Formula, Space group, Case, Functional, Monoisotopic lattice thermal conductivity [W/m-K]
Zr2Lu12Sr9O31, No. 12, at 300 K, ML-r²SCAN, 5